Compound; Symmetry; Theory; Estimated energy gap [eV]
monoclinic LaAu₄; C2/m; ML-r2SCAN; 0.00
LaCo3Se4; Pm-3n; ML-r2SCAN+rVV10; 0.00
tetragonal Sc₄GeSe₃; I4/mmm; ML-r2SCAN+rVV10; 0.00
Ca2MgZr; P4/mmm; ML-r2SCAN; 0.00